Output of a DFT surrogate for known or invented materials (not calculations):

We ran ML-r2SCAN+rVV10 on amorphous Zr57Ni43 oxide (remark: a learned potential made the glass) and found that its formation energy is -3.05 eV atom⁻¹. We ran ML-r2SCAN on Zr3AlGa2Ru2Au in P4/nmm and found that its bulk modulus K is 154 GPa. When GaAs/Al0.8125Ga0.1875As0.125P0.875 on GaAs0.875Sb0.125(001) is calculated with ML-HSE06 + SOC (remark: this method failed a lab check), the conduction band offset E_c(Al0.8125Ga0.1875As0.125P0.875) − E_c(GaAs) is -0.13 eV. We ran ML-r2SCAN+rVV10 with HSE06 band edges on a ZrN(100)/NiSi3P4(100) stack (remark: this method failed a lab check) and found that its n-type SBH is 0.82 eV. We ran ML-HSE06 on Al on Ti's site in Ca2ZrTiSi2O10 in P-1 (remark: further charges may be stable) and found that its (0/+) level relative to the valence band maximum is 1.10 eV. When AlAs0.1875P0.0625Sb0.75/In0.6875Al0.125Ga0.1875As0.1875P0.8125 on GaAs(001) is calculated with ML-HSE06 + SOC (remark: this method failed a lab check), the conduction band offset E_c(In0.6875Al0.125Ga0.1875As0.1875P0.8125) − E_c(AlAs0.1875P0.0625Sb0.75) is 0.01 eV. When Re(0001) on HfO2(100) (polar orthorhombic hafnia structure) is calculated with ML-r2SCAN+rVV10 (remark: this method failed a lab check), the ideal work of separation is 1.76 J m-2. When tetragonal GeO8PdSnW in P4nc is calculated with ML-r2SCAN+U, the formation energy per atom is -1.72 eV atom⁻¹. We ran ML-r2SCAN on cubic Gd6Zn23 in Fm-3m and found that its estimated energy band gap is 0.00 eV. We ran ML-r2SCAN on Zn3MnVN4 in Cm and found that its G is 55 GPa. When a v_Ag center in tetragonal AgAsMgO4 in I-4 (in the growth that favours it most) is calculated with ML-r2SCAN with HSE06 band edges (remark: further charges may be stable), the defect formation enthalpy with the Fermi energy at midgap is 0.78 eV. We ran an ML model of the study of a defect (r2SCAN, against HSE06's band edges) on Mg on In's site in InAlS3 in P61 (remark: further charges may be stable) and found that its formation energy of the defect with the Fermi level at mid-gap, under growth conditions that favour it is 0.47 eV.